Machine-learning estimates, not calculations

monoclinic HfO2, empty Hf lattice site with Lu on the Hf sublattice as its nearest neighbour
functional: ML-estimated HSE06
fixed-charge binding energy (q = 0): 0.6 eV